Within ML-r2SCAN, the (013) facet of Zr2NiZn3 (Immm) is found to have a work function Φ of 3.91 eV.
Co53Hf14B33 metallic glass was studied in ML-r2SCAN (remark: a learned potential made the glass), where its formation energy per atom (E_form) equals -0.20 eV atom⁻¹.